Properties predicted by machine learning

When Ti2RhSn in Pmc21, No. 26 is calculated with ML-DFT (r2SCAN), the elastic constant (C44) is 49.1 GPa.
We ran ML-DFT (r2SCAN) on VRu2AlPt4 in Pmmm, No. 47 and found that its elastic constant (C44) is 161.6 GPa.
We ran ML-DFT (r2SCAN) on La3Y15Si6Pt12Au in P2/m, No. 10 and found that its elastic constant (C44) is 41.3 GPa.
When Sr3B7Se13Cl in P3, No. 143 is calculated with ML-r2SCAN+U and HSE06, the elastic constant (C44) is 19.8 GPa.
We ran ML-DFT (r2SCAN) on Mg4Ir5Zn in P4/mmm and found that its elastic constant (C44) is 103.3 GPa.
When Y6V8Rh12Au in Immm, No. 71 is calculated with ML-DFT (r2SCAN), the elastic constant (C44) is 48.2 GPa.
We ran ML-DFT (r2SCAN) on Gd2Dy6Ta2N2O17 in P-1, No. 2 and found that its elastic constant (C44) is 70.8 GPa.
When FeNAs in P-62m, No. 189 is calculated with ML-DFT (r2SCAN), the elastic constant (C44) is 25.8 GPa.
We ran ML-DFT (r2SCAN) on Zr2TiRh3 in Immm, No. 71 and found that its elastic constant (C44) is 70.3 GPa.
We ran ML-DFT (r2SCAN) on Sr3ScB9O18 in P63/m and found that its elastic constant (C44) is 25.0 GPa.
We ran ML-DFT (r2SCAN) on NiBi2 in Pnnm and found that its elastic constant (C44) is 27.3 GPa.
When ZnTaN2 in P4/mmm, No. 123 is calculated with ML-DFT (r2SCAN), the elastic constant (C44) is 83.8 GPa.
When Cd2Co4Ni2PdSe12 in Fd-3m, No. 227 is calculated with ML-DFT (r2SCAN), the elastic constant (C44) is 32.5 GPa.
We ran ML-DFT (r2SCAN) on Ca2BiIrO6 in P21/c, No. 14 and found that its elastic constant (C44) is 55.7 GPa.
We ran ML-DFT (r2SCAN) on Li6Zr2N in I4/mmm, No. 139 and found that its elastic constant (C44) is 30.5 GPa.
We ran ML-DFT (r2SCAN) on NbMgCu4 in F-43m, No. 216 and found that its elastic constant (C44) is 83.3 GPa.
We ran ML-DFT (r2SCAN) on ScTiGe4 in Amm2 and found that its elastic constant (C44) is 72.7 GPa.
We ran ML-DFT (r2SCAN) on BaW2O6 in Pbam and found that its elastic constant (C44) is 58.0 GPa.
When ScIn12CuSe11S9 in P-1 is calculated with ML-r2SCAN+rVV10, the elastic constant (C44) is 20.1 GPa.
We ran ML-r2SCAN+rVV10 on NpMoS in C2/m, No. 12 and found that its elastic constant (C44) is 66.8 GPa.
When Ca2Cu4Ge3Al in P-4m2, No. 115 is calculated with ML-DFT (r2SCAN), the elastic constant (C44) is 46.8 GPa.
When Y3Al28Zn15Ag5 in I-43m, No. 217 is calculated with ML-DFT (r2SCAN), the elastic constant (C44) is 38.8 GPa.
We ran ML-DFT (r2SCAN) on GaYZn4Si4 in P4/mmm, No. 123 and found that its elastic constant (C44) is 28.3 GPa.
When Y5Si2W9S24 in P6322, No. 182 is calculated with ML-DFT (r2SCAN), the elastic constant (C44) is 44.7 GPa.
We ran ML-DFT (r2SCAN) on Zr8CuGeIr2Rh3 in R3m and found that its elastic constant (C44) is 45.4 GPa.
We ran ML-DFT (r2SCAN) on SrPaMn6P4Rh6N4 in P-6m2, No. 187 and found that its elastic constant (C44) is 82.3 GPa.
When La2Rh4GeSn3 in P-4m2, No. 115 is calculated with ML-DFT (r2SCAN), the elastic constant (C44) is 35.9 GPa.
When CaRhZn in Imma is calculated with ML-DFT (r2SCAN), the elastic constant (C44) is 48.8 GPa.
When Ca3PdSn2 in P4/mmm, No. 123 is calculated with ML-DFT (r2SCAN), the elastic constant (C44) is 27.1 GPa.
When BaPdNa in P63/mmc is calculated with ML-r2SCAN+rVV10, the elastic constant (C44) is 11.3 GPa.
We ran ML-DFT (r2SCAN) on MgCuGe2O6 in P21/c and found that its elastic constant (C44) is 63.3 GPa.
When DyNi(SeO4)(OH)3 in Pnma, No. 62 is calculated with ML-r2SCAN+U, the elastic constant (C44) is 38.5 GPa.